ML-r2SCAN+rVV10 gives La2S5O13 (space group P-1) a bandgap pressure coefficient αP of 38 meV/GPa.